Within ML-r2SCAN shifted to the HSE06 gap, orthorhombic P2O5 [P212121, orthorhombic] is found to have a birefringence at 589 nm of 0.0175.

monoclinic In4Au5Ni [C2/m, monoclinic] was studied in ML-r2SCAN meta-GGA, where its spin polarisation at Fermi level equals -3 %.